# Approximate values from a learned model for real and hypothetical materials (not calculations)

ML-HSE06 + spin-orbit coupling predicts that a Ga0.5Al0.5N/Al0.875In0.125N heterostructure (substrate: GaN(0001)) (remark: this method failed a lab check) has an electron barrier from the first layer into the second of 0.04 eV.
ML-HSE06 + spin-orbit coupling predicts that an In0.75Ga0.25As0.875P0.125/Mg0.8125Hg0.1875S heterostructure (substrate: GaSb(001)) (remark: this method failed a lab check) has an electron barrier from the first layer into the second of 0.76 eV.
ML-HSE06 + spin-orbit coupling predicts that a Ge0.15625Si0.84375/Si0.65625Ge0.28125Sn0.0625 heterostructure (substrate: Ge(110)) (remark: this method failed a lab check) has an electron barrier from the first layer into the second of 0.16 eV.
ML-HSE06 + spin-orbit coupling predicts that InP/In0.375Ga0.625As0.0625Sb0.9375 on InP(110) (remark: this method failed a lab check) has an electron barrier from the first layer into the second of 0.20 eV.